Within ML-r²SCAN, trigonal Ni-Pt compound Ni$_{2}$Pt in No. 164 is found to have a magnetisation μ$_{0M}$ of 0.595 T.

Within ML-r²SCAN+rVV10, Cs3SbSeS3 in R3c (at 300 K) is found to have a lattice thermal conductivity of 0.37 W m⁻¹ K⁻¹.

monoclinic Zn$_{4}$NiIr$_{2}$Ru$_{2}$Rh$_{3}$ in No. 8 was studied in ML-r²SCAN, where its square root of the mean-square Fermi velocity equals 3.28 ×10⁵ m/s.

Within ML-r²SCAN+rVV10, hexagonal calcium scandium gallium telluride CaSc$_{2}$Ga$_{2}$Te$_{4}$ in No. 191 is found to have a g(E$_{F}$) of 0.110 per eV per atom.

Within ML-r²SCAN+rVV10 shifted to the HSE06 gap, monoclinic C$_{5}$H$_{6}$Cl$_{3}$GeN in No. 14 is found to have a coefficient of direct absorption for 589 nm light of 0.0 per μm.

Within ML-r²SCAN shifted to the HSE06 gap, orthorhombic yttrium niobium oxide Y$_{3}$NbO$_{7}$ in No. 63 is found to have a coefficient of direct absorption for 589 nm light of 0.0 per μm.

Within ML-r²SCAN+rVV10, CoAl(110) on top of Sn-terminated CaSnO$_{3}$(010) (orthorhombic perovskite type) is found to have an interface distance d$_{int}$ of 1.45 angstrom.

Within ML-r²SCAN+U, triclinic barium titanium molybdenum oxide Ba$_{3}$TiMo$_{2}$O$_{9}$ in No. 1 is found to have an energy offset ΔE to the next same-spin valence band of 0.027 eV.